Estimated by a model fitted to DFT

Calculations on Pm-3n V3Sn(110) on Fm-3m Pd(100) with estimated r²SCAN+rVV10 yield a work of separation of 5.41 J/m².
Calculations on tetragonal Cu2ZnSiTe4(103) grown on hexagonal MoTe2(0001) with estimated r²SCAN+rVV10 yield a work of separation of 0.25 J/m².
With estimated r²SCAN+rVV10, we obtain for P63/mmc MnSb(10-10) on Fm-3m LiBr(100) (remark: this method failed a lab check: work of separation) a work of separation of 0.22 J/m².
Calculations on Fm-3m TiC(100) on Pnma TiSi(210) with estimated r²SCAN+rVV10 yield a work of separation of 2.3 J/m².
Calculations on Pnma NiGe(101) on P-421m BaTe3(100) with estimated r²SCAN+rVV10 (remark: this method failed a lab check: work of separation) yield a work of separation of 1.33 J/m².
With estimated r²SCAN+rVV10, we obtain for monoclinic NbSb2(001) grown on orthorhombic SiSe2(110) (remark: this method failed a lab check: work of separation) a work of separation of 0.85 J/m².
Calculations on hexagonal Tc(10-10) grown on monoclinic BiSe2(10-1) with estimated r²SCAN+rVV10 (remark: this method failed a lab check: work of separation) yield a work of separation of 2.97 J/m².
With estimated r²SCAN+rVV10, we obtain for AuCu3-type TmIn3(100) grown on tetragonal BPO4(100) (remark: this method failed a lab check: work of separation) a work of separation of 0.86 J/m².
Calculations on I4/mmm NbGa3(001) on Fd-3m ZrMo2(100) with estimated r²SCAN+rVV10 yield a work of separation of 4.43 J/m².
Calculations on hexagonal Hf(10-11) grown on orthorhombic Ag2SO4(011) with estimated r²SCAN+rVV10 (remark: this method failed a lab check: work of separation) yield a work of separation of 2.93 J/m².
With estimated r²SCAN+rVV10, we obtain for cubic CdSe(110) grown on spinel ZnCr2O4(100) a work of separation of 1.06 J/m².
With estimated r²SCAN+rVV10, we obtain for the Sb(0001)–rutile-type ZnF2(110) interface (remark: this method failed a lab check: a work of adhesion's change between two substrates) a work of separation of 0.33 J/m².
With estimated r²SCAN+rVV10, we obtain for orthorhombic NiGe(101) grown on rhombohedral LaAlO3(10-14) (remark: this method failed a lab check: work of separation) a work of separation of 1.32 J/m².
With estimated r²SCAN+rVV10, we obtain for AlB2-type YSi2(10-11) grown on tetragonal PrOBr(001) (remark: this method failed a lab check: work of separation) a work of separation of 0.27 J/m².
With estimated r²SCAN+rVV10, we obtain for fcc Rh(100) grown on orthorhombic LaOS(110) (remark: this method failed a lab check: work of separation) a work of separation of 1.83 J/m².
With estimated r²SCAN+rVV10, we obtain for NaCl-type ThSe(100) grown on tetragonal AgAlSe2(110) (remark: this method failed a lab check: work of separation) a work of separation of 0.97 J/m².
Calculations on cubic BeS(100) grown on tetragonal MnF2(100) with estimated r²SCAN+rVV10 yield a work of separation of 1.25 J/m².
Calculations on Fm-3m Fe3Si(110) on P-421c Pd4S(100) with estimated r²SCAN+rVV10 yield a work of separation of 3.89 J/m².
Calculations on tetragonal Pb2ZrTiO6(110) [perovskite (100)] grown on orthorhombic BaTiO3(100) with estimated r²SCAN+rVV10 yield a work of separation of 2.46 J/m².
Calculations on P63/mmc CuS(0001) on P4/mmm FePt(001) with estimated r²SCAN+rVV10 yield a work of separation of 4.18 J/m².
With estimated r²SCAN+rVV10, we obtain for Fm-3m VN(100) on P63/mmc LaSeF(10-10) (remark: this method failed a lab check: work of separation) a work of separation of 0.69 J/m².
Calculations on fcc Au(100) grown on B1 KI(100) with estimated r²SCAN+rVV10 (remark: this method failed a lab check: work of separation) yield a work of separation of 0.49 J/m².
With estimated r²SCAN+rVV10, we obtain for Fm-3m Mg2Ge(110) on F-43m ZnTe(110) a work of separation of 1.35 J/m².
With estimated r²SCAN+rVV10, we obtain for cubic PbS(111) grown on tetragonal LaOF(101) a work of separation of 0.43 J/m².